Rough figures, taken from calculations and perturbed at random

approximate HSE06 run on SiGe, ordered as zinc blende (the real alloy is random), V_Si-O_i pair (remark: v_Si–O_i(-1) can rearrange into a lower defect) finished: complex binding energy with E_F at mid-gap = 1.13 eV
approximate HSE06 run on monoclinic HfO2 (P21/c), Zr on the Hf sublattice and the F interstitial side by side (remark: the host may rearrange around Zr_Hf–F_i(0); Zr_Hf–F_i can rearrange into a lower defect) finished: transition level below conduction band (0/-1) = 4.54 eV
approximate HSE06 run on rutile SnO2 (P42/mnm), Sb substituting for Sn paired with a missing O atom finished: pair binding energy for a Fermi level at the valence band's top = -0.63 eV
approximate HSE06 run on β-Ga2O3, 1NN complex of a single Ca atom replacing Ga with the Ti-on-Ga substitution finished: +1/0 ionization level above the VBM = 0.29 eV
approximate HSE06 run on rhombohedral LaAlO3, nearest-neighbour pair of the N-on-O substitution and an empty O lattice site finished: energy gain upon N_O(-1) + v_O(+1) → N_O–v_O(0) = 0.29 eV
approximate HSE06 run on silicon, single S atom replacing Si with Bi occupying one Si site as its nearest neighbour finished: binding energy (positive if they attract) (Fermi level at mid-gap) = 1.46 eV
approximate HSE06 run on bixbyite Y2O3, Hf on Y's site next to a vacancy of O finished: Fermi-level-dependent binding energy at mid-gap = -0.88 eV
approximate HSE06 run on zinc-blende ZnSe (F-43m), nearest-neighbor pair of Li at a Zn site and In on the Zn site finished: binding energy (positive if they attract) (between neutral defects) = 2.83 eV
approximate HSE06 run on alpha-quartz SiO2 (P3221), missing oxygen atom beside a carbon atom occupying an oxygen site (remark: the host may rearrange around C_O–v_O(+4); C_O–v_O(+4) may not be converged) finished: complex binding energy with E_F at the valence band's top = -2.12 eV
approximate HSE06 run on β-Si3N4, one B atom in place of a host Si atom immediately neighbouring a single Ge atom replacing Si finished: charge-neutral pair binding energy = 0.24 eV
approximate HSE06 run on 4H-SiC, As-on-Si substitution immediately neighbouring O at a site normally held by C finished: neutral binding energy = 2.29 eV
approximate HSE06 run on α-Al2O3, Ga at a site normally held by Al and Ca on the Al sublattice on neighbouring sites finished: ε(0/-1) referenced to the valence band edge = 1.32 eV
approximate r2SCAN run on CaF2 (Fm-3m), interstitially diffusing Br, q = +1, fluorite-type finished: migration barrier (in all three dimensions) = 1.1 eV
approximate HSE06 run on cubic Sc2O3, nearest-neighbor pair of F on the O site and a F_O substitution finished: binding energy (positive if they attract) (F_O(+1) + F_O(+1) → F_O–F_O(+2)) = 0.32 eV
approximate r2SCAN run on MgO (Fm-3m), migration of interstitial nitrogen, rock-salt, charge -1 finished: kinetic barrier to long-range diffusion (in all three dimensions) = 0.8 eV
approximate r²SCAN run on rutile GeO₂, interstitial vanadium diffusion, q=+2, unpaired electrons: 3 finished: [0 0 1] migration barrier = 1.13 eV
approximate HSE06 run on wurtzite ZnO, Ag on Zn's site next to a vacancy of O finished: distance of the +2/+1 level below the conduction band = 2.15 eV
approximate HSE06 run on zinc-blende GaAs, oxygen on the arsenic site next to interstitial hydrogen finished: Fermi-level-dependent binding energy at the valence band's top = 0.52 eV
approximate r2SCAN run on ZrO2, +2 state of Be in interstitial configuration, monoclinic finished: migration barrier (along [0 0 1]) = 0.38 eV
approximate HSE06 run on HfZrO4 (Pc), 1NN complex of one Ta atom in place of a host Hf atom with an empty O lattice site, an ordered alloy finished: binding energy (positive if they attract) (Ta_Hf(-1) + v_O(0) → Ta_Hf–v_O(-1)) = 1.32 eV
approximate HSE06 run on wurtzite AlN (P63mc), vacancy left by a missing N atom immediately neighbouring the Be_Al substitutional defect finished: energy of the +1/0 transition above the valence band top = 1.31 eV
approximate HSE06 run on zircon, ZrSiO4, single Zr vacancy adjacent to the P_Si substitutional defect (remark: P_Si–v_Zr can rearrange into a lower defect; the host may rearrange around v_Zr(0)) finished: binding energy in the neutral charge state = 5.15 eV
approximate r2SCAN run on WSe2 (P63/mmc), interstitial Fe diffusion, bulk 2H, charge +1, unpaired electrons: 3 finished: migration barrier (within the (0 0 1) plane) = 0.13 eV
approximate HSE06 run on sphalerite (ZnS), vacant Zn site in the first coordination shell of substitutional Al on the Zn site (remark: the host may rearrange around Al_Zn–v_Zn(+1); the host may rearrange around v_Zn(+1)) finished: pair binding energy for a Fermi level at the valence band's top = 0.17 eV